Approximate values: calculated results with some random noise added.

Density functional theory with approximate r2SCAN+rVV10 puts the work of separation per unit area for ZrGeTe4(010) with a SnO2(100) overlayer at about 0.3 J/m².
Property: interfacial segregation energy relative to bulk Al0.5Ga0.5As; system: Si in place of Al or Ga at the interface of Al0.5Ga0.5As on GaAs(001) (0.78×10¹⁴ per cm²); approximate r2SCAN value: -0.07 eV.
For Al on Mg's site next to Al on Mg's site in MgO (Fm-3m), the energy of the lowest-lying structure found with net charge +2 and pair distance 4.21 Å, referenced to the closest pair at the approximate r2SCAN level of theory is about 0.24 eV.
Note on As on Te's site next to a vacancy of Cd in zinc-blende CdTe (F-43m) (remark: the host may rearrange around As_Te–v_Cd(0); As_Te–v_Cd can rearrange into a lower defect): pairing energy (energy released on pairing) for neutral defects with approximate HSE06 is 1.03 eV.
For a system consisting of As for Si in plane 3 (site 1, with 4 Si as neighbours) at a contact of amorphous Ti0.33Si0.67 on Si, sample 3, the approximate r2SCAN (Ansatz, unrelaxed) change in electron Schottky barrier height is -0.82 eV.
